Machine-learning estimates, not calculations

cubic Li3Sb (100) covered by cubic Ti3InN (100)
functional: surrogate r2SCAN+rVV10
remark: this method failed a lab check: work of separation
W_sep: 1.54 J/m2

orthorhombic Ni3B (001) covered by hexagonal Mg (10-10)
functional: surrogate r2SCAN+rVV10
W_sep: 3.71 J/m2

interface between Pt3Sn (111) and NiSi2 (110)
functional: surrogate r2SCAN+rVV10
remark: this method has passed no lab check, and failed one on pairs that react
W_sep: 2.9 J/m2

P-6m2 ZrTe(11-20) on P213 RhSi(111)
functional: surrogate r2SCAN+rVV10
W_sep: 2.67 J/m2

R-3m Bi2Se3(0001) on R-3m Sb2Te2Se(0001)
functional: surrogate r2SCAN+rVV10
W_sep: 0.32 J/m2

P4/mbm Ta3B2(100) on I-42m V3S(110)
functional: surrogate r2SCAN+rVV10
W_sep: 4.75 J/m2

cubic CuCl (100) covered by cubic LiTl (100)
functional: surrogate r2SCAN+rVV10
remark: this method failed a lab check: work of separation
W_sep: 1.42 J/m2

rhombohedral B (10-11) covered by cubic Mo (110)
functional: surrogate r2SCAN+rVV10
remark: this method failed a lab check: work of separation
W_sep: 4.51 J/m2

interface between Be (0001) and BeAl2O4 (100)
functional: surrogate r2SCAN+rVV10
remark: this method failed a lab check: a work of adhesion's change between two substrates
W_sep: 1.76 J/m2

orthorhombic Ta3N5 (001) covered by tetragonal Pd4S (100)
functional: surrogate r2SCAN+rVV10
remark: this method failed a lab check: work of separation
W_sep: 2.35 J/m2

Fd-3m ZrW2(110) on Pm-3m RuAl(110)
functional: surrogate r2SCAN+rVV10
W_sep: 4.76 J/m2

P6/mmm LaCu2(10-11) on F-43m NiMnSb(100)
functional: surrogate r2SCAN+rVV10
W_sep: 2.63 J/m2

trigonal ZrS2 (0001) covered by cubic LaCd (110)
functional: surrogate r2SCAN+rVV10
remark: this method failed a lab check: work of separation
W_sep: 1.66 J/m2

trigonal Ge2Sb2Te5 (0001) covered by orthorhombic Y3TaO7 (110)
functional: surrogate r2SCAN+rVV10
W_sep: 0.38 J/m2

orthorhombic YGe (010) covered by cubic Ir (110)
functional: surrogate r2SCAN+rVV10
W_sep: 4.53 J/m2

hexagonal Hf (10-11) covered by hexagonal Zr (10-11)
functional: surrogate r2SCAN+rVV10
W_sep: 4.08 J/m2